Surrogate-model predictions for real and hypothetical materials:

[ML-r2SCAN] HgTa2O6 (Pnma), at 300 K: lattice thermal conductivity of a polycrystal with 100 nm grains = 2.5 W m⁻¹ K⁻¹
[ML-r²SCAN+rVV10] CuCd2GaS4 (I-42m), at 300 K: lattice thermal conductivity of a polycrystal with 100 nm grains = 2.7 W m⁻¹ K⁻¹
[ML-r2SCAN] ScTiOsAl (F-43m), temperature: 300 K: lattice thermal conductivity of a polycrystal with 100 nm grains = 6 W m⁻¹ K⁻¹
[ML-r2SCAN] PaON (C2/m), at 300 K: lattice thermal conductivity of a polycrystal with 100 nm grains = 6 W m⁻¹ K⁻¹